Surrogate-model predictions

Calculations on a film of ZrNi3 (10-10) on Bi3Se4 (0001) with estimated r²SCAN+rVV10 yield a work of separation W_sep of 2.45 J/m^2. With estimated r²SCAN+rVV10, we obtain for a film of Nd (0001) on LiO (10-12) (remark: this method failed a lab check: work of separation) a work of separation W_sep of 5.96 J/m^2. Calculations on a film of WN (0001) on Pd (110) with estimated r²SCAN+rVV10 yield a work of separation W_sep of 4.96 J/m^2. With estimated r²SCAN+rVV10, we obtain for the interface between Os (0001) and TeO2 (101) (paratellurite type) (remark: this method failed a lab check: a work of adhesion's change between two substrates) a work of separation W_sep of 1.13 J/m^2. Calculations on a film of Ti2GaN (0001) on RbHoS2 (0001) with estimated r²SCAN+rVV10 (remark: this method failed a lab check: work of separation) yield a work of separation W_sep of 0.37 J/m^2. With estimated r²SCAN+rVV10, we obtain for a film of β-Co (100) on CsS (010) (remark: this method failed a lab check: work of separation) a work of separation W_sep of 1.14 J/m^2. With estimated r²SCAN+rVV10, we obtain for P-6m2 WC(10-10) on Fm-3m Na2O(110) (remark: this method failed a lab check: work of separation) a work of separation W_sep of 1.33 J/m^2. With estimated r²SCAN+rVV10, we obtain for a film of PbSe (100) on RbBr (100) a work of separation W_sep of 0.24 J/m^2. Calculations on a film of CrB4 (101) on ZrPtGe (100) with estimated r²SCAN+rVV10 yield a work of separation W_sep of 4.23 J/m^2. Calculations on a film of t-ZrO2 (100) on SrIn2P2 (0001) with estimated r²SCAN+rVV10 yield a work of separation W_sep of 0.84 J/m^2. Calculations on P63/mmc TaS2(0001) on I41/amd TiO2(101) with estimated r²SCAN+rVV10 (remark: this method failed a lab check: work of separation) yield a work of separation W_sep of 0.29 J/m^2. Calculations on Fm-3m Co(111) on I-42d CuInSe2(101) with estimated r²SCAN+rVV10 (remark: this method failed a lab check: work of separation) yield a work of separation W_sep of 1.81 J/m^2. Calculations on the interface between Cd (0001) and Mo-terminated Mo2B (001) (CuAl2 type) with estimated r²SCAN+rVV10 (remark: this method has passed no lab check, and failed one on pairs that react) yield a work of separation W_sep of 2.66 J/m^2. With estimated r²SCAN+rVV10, we obtain for P6222 NbGe2(0001) on Fm-3m CaF2(111) (remark: this method failed a lab check: work of separation) a work of separation W_sep of 0.65 J/m^2. Calculations on a film of Cr (100) on Ti2GaN (0001) with estimated r²SCAN+rVV10 yield a work of separation W_sep of 3.55 J/m^2. Calculations on the interface between Y (0001) and Al2O3 (0001) (corundum structure) with estimated r²SCAN+rVV10 (remark: this method failed a lab check: a work of adhesion's change between two substrates) yield a work of separation W_sep of 2.07 J/m^2.